LaNiSbO (P4/nmm, tetragonal) by ML-r2SCAN meta-GGA (remark: without LO-TO splitting) -> highest Γ-point phonon frequency 384 1/cm
Sr8Ca4ZnBi4Te7 (R3m, rhombohedral) by ML-r2SCAN+rVV10 (remark: without LO-TO splitting) -> highest Γ-point phonon frequency 197 1/cm
KLuSe2 (R-3m, rhombohedral) by ML-r2SCAN+rVV10 (remark: without LO-TO splitting) -> highest Γ-point phonon frequency 189 1/cm
TbAsSe (Pnma, orthorhombic) by ML-r2SCAN meta-GGA (remark: without LO-TO splitting) -> highest Γ-point phonon frequency 212 1/cm